formula	space group	functional	remark	result
ZnPtSe$_2$O$_7$	P-1	ML-r²SCAN+U	-	hole effective mass m$_h$* 3.8 m_0
monolayer WSSe (Se side down) contacted by Sb(0001)	-	ML-r²SCAN+rVV10 with HSE06 band edges	this method failed a lab check	electron barrier height 0.78 eV